Within ML-r2SCAN+rVV10 with HSE06 band edges, a Be(0001) coating on YPO$_{4}$(100) (zircon structure) is found to have a Schottky barrier to the conduction band of 3.67 eV.
Within ML-r2SCAN with HSE06 band edges, the YSn$_{3}$/SiGe(001) contact (remark: this method failed a lab check) is found to have a Schottky barrier to the conduction band of 0.36 eV.
SnI$_{4}$ (P2$_{1}$/c, monoclinic) was studied in ML-r²SCAN, where its ion-clamped dielectric constant (r²SCAN) equals 4.26.
A Ge substitutional on Sb in Ga$_{2}$SbAs (P$\bar{4}$m2, tetragonal) was studied in ML-HSE06 (remark: further charges may be stable), where its (-1/0) level relative to the valence band maximum equals 0.00 eV.
A N substitutional on H in Mg$_{5}$O(OH)$_{8}$ (P$\bar{3}$m1, trigonal) (in the growth limit that most favours this defect) was studied in ML-r2SCAN with HSE06 band edges (remark: further charges may be stable), where its midgap formation energy equals 2.23 eV.
a cubic BaF$_{2}$(111)/tetragonal TlInTe$_{2}$(110) junction was studied in ML-r2SCAN+rVV10 with HSE06 band edges, where its valence band offset (BaF$_{2}$ relative to TlInTe$_{2}$) equals -4.89 eV.
YBiRuO$_{6}$ (P$\bar{3}$1c, trigonal) was studied in ML-r²SCAN, where its formation enthalpy equals -1.82 eV per atom.
Within ML-r²SCAN, CaCl$_{2}$F$_{8}$ (I422, tetragonal) is found to have a bulk modulus B$_{0}$ of 31.4 GPa.
HfTaO$_{3}$N (Amm2, orthorhombic) was studied in ML-r²SCAN, where its high-frequency dielectric constant equals 5.93.
Sm$_{4}$Sr$_{2}$N (I4/mmm, tetragonal) was studied in ML-r²SCAN, where its modulus of rigidity (G) equals 19.4 GPa.
Within ML-r2SCAN+rVV10 with HSE06 band edges, antifluorite K$_{2}$Te(110) contacted by hexagonal AlB$_{2}$(10$\bar{1}$1) (remark: this method failed a lab check) is found to have a Schottky barrier to the conduction band of 0.75 eV.
Within ML-r²SCAN, Sc2HfNi3Si3 (Amm2) is found to have an intraband plasma frequency of 3.23 eV.